A fitted model's guesses for possibly hypothetical materials.

Y₈CrZn₂ (C2/m, No. 12) was studied in ML-r2SCAN, where its resistivity times mean free path along best axis equals 31 ×10⁻¹⁶ Ω m².

Within ML-r2SCAN, Zr₂W₃Si₄ (P2₁/c, No. 14) is found to have an absorption of a small sphere in water (700 to 1350 nm) of 5.1 μm²/μm³.

Within ML-r2SCAN+rVV10, Pm-3m HfRu(100) on P63/mmc Pm(0001) is found to have a contact potential of 0.8 eV.

Sr₂TiGeO₆ (Fm3̄m, No. 225) was studied in ML-r2SCAN, where its hole polaron mass equals 4 m_e.

Within ML-r2SCAN+rVV10, C₁₃H₁₂AgN₃S₂ (P1̄, No. 2) is found to have a gap slope with pressure of -71 meV/GPa.

Within ML-r2SCAN, Hf₆RuMo₁₁O₄₈ (Cm, No. 8) is found to have an elastic constant (C33) of 62 GPa.

Sr₂IrAgN (P4/mmm, No. 123) was studied in ML-r2SCAN, where its absorption of a small sphere in water (700 to 1350 nm) equals 7.2 μm²/μm³.

Within ML-r2SCAN, LaSi₆Ge₄ (P6̄m2, No. 187) is found to have an elastic constant (C33) of 136 GPa.

Within ML-r2SCAN+U+rVV10 shifted to the HSE06 gap, Zn(CO₃)(O₂) (P4₂/mnm, No. 136) is found to have a Abbe number of 48.

Within ML-r2SCAN, BaGaAlS₄ (Cmcm, No. 63) is found to have a gap slope with pressure of -9 meV/GPa.

CrRh₅ (Cmmm, No. 65) was studied in ML-r2SCAN, where its interband ε2 (1.5 eV) equals 51.

Within ML-r2SCAN, zinc pyrovanadate (Zn₂V₂O₇) (C2/m, No. 12) is found to have a hole polaron binding of 209 meV.